1. hexagonal LaAg5Sn2 in P6/mmm, no. 191: ML-r2SCAN meta-GGA elastic constant (C33) 113 GPa